Approximate values from a learned model for materials that may not exist (not simulated directly).

When crystalline TiWN2 on amorphous HfO2 with 4.5 O/nm² between them is calculated with ML-r2SCAN meta-GGA (remark: a learned potential made the glass), the unrelaxed work of separation is 4.66 J/m².

When orthorhombic SrY₃MgPd₃ (P2₁2₁2₁) is calculated with ML-r2SCAN+rVV10, the shear modulus is 19.5 GPa.

When Mn4Sb2S9 (P63cm) is calculated with ML-r2SCAN+rVV10, the shear modulus is 22.5 GPa.

When Ta₁₂Se₈₁Hf₇ glass is calculated with ML-r2SCAN with HSE06's shift (remark: a learned potential made the glass; this method failed a lab check), the predicted Tauc gap is 1.53 eV.

When a LaPt₂/α-Ga₂O₃(0001) stack is calculated with ML-r2SCAN meta-GGA, the interface energy is -1.18 J/m².

We ran ML-HSE06 hybrid DFT on monoclinic Sn₃(AsO₄)₂(102̄) surface (P2₁/c) (from the bulk band edges) and found that its ionization potential is 6.28 eV.

We ran ML-r2SCAN meta-GGA on La₂₅Zn₉S₅₅Te₁₁ glass (remark: a learned potential made the glass) and found that its static dielectric constant is 21.5.

We ran ML-r2SCAN+rVV10 on K3Ge2Br3Cl4 (Imm2) and found that its predicted band gap is 1.29 eV.

When triclinic CPOF₇ (P1̄) is calculated with ML-HSE06 hybrid DFT, the predicted band gap is 9.06 eV.

We ran ML-r2SCAN meta-GGA on orthorhombic calcium orthostannate (Pbam) (absolute temperature 300 K) and found that its isotopically pure lattice thermal conductivity is 12.0 W/(m K).

When a F dopant on a S site (F_{S}) in monoclinic As₂S₁₅ (C2/c) is calculated with an ML model of the study of a defect (r2SCAN+rVV10, against HSE06's band edges) (remark: further charges may be stable), the defect's formation energy in mid-gap, under the growth that favours it is 1.16 eV.

We ran ML-r2SCAN+rVV10 on rhombohedral Sc₃HgS (R3m) and found that its predicted band gap is 0.00 eV.

We ran ML-r2SCAN+rVV10 on YMg(100) (Pm3̄m)/CuGaS₂(110) (I4̄2d) (remark: this method failed a lab check) and found that its work of separation is 2.81 J/m².

When tetragonal BaTiGe₃O₉ (I4₁22) is calculated with ML-r2SCAN meta-GGA, the electronic permittivity is 3.48.

When the Ag(111)/monolayer BiOI junction is calculated with ML-r2SCAN+rVV10, the unrelaxed work of separation is 0.47 J/m².

We ran ML-r2SCAN meta-GGA on tetragonal Na₄UO₅(001) surface (I4/m) (from the bulk band edges) and found that its ionization potential is 4.26 eV.

When rhombohedral Ba₂ScInTe₅ (R3̄) (absolute temperature 300 K) is calculated with ML-r2SCAN+rVV10, the isotopically pure lattice thermal conductivity is 0.84 W/(m K).

We ran ML-r2SCAN+rVV10 on Li2Ca12ScAlO16 (C2/c) and found that its predicted band gap is 4.53 eV.

We ran ML-r2SCAN+U on Rb3Ba2La3AlP2F23 (C2) and found that its mean electron effective mass is 25.4 electron masses.

We ran ML-r2SCAN+rVV10 on rhombohedral FrGdS₂ (R3) (absolute temperature 300 K) and found that its isotopically pure lattice thermal conductivity is 2.17 W/(m K).

When I-42d CuAlS2(110) on R-3c LaAlO3(11-20), fit 2 is calculated with ML-r2SCAN+rVV10 with HSE06 band edges, the valence offset (film less substrate) is 2.77 eV.

When the (010) surface of LiAgV2O4F4 (P2/c) (from the bulk band edges) is calculated with ML-HSE06 hybrid DFT, the ionization potential is 7.92 eV.

When CaZr0.5Sn0.5O3/LaYO3 on GdScO3(001) is calculated with an ML model of a dielectric-dependent hybrid + SOC (remark: this method failed a lab check), the hole barrier from the first layer into the second is -0.75 eV.

We ran ML-r2SCAN+rVV10 on the Ag(100)/monolayer Bi₂Se₃ junction and found that its unrelaxed work of separation is 0.83 J/m².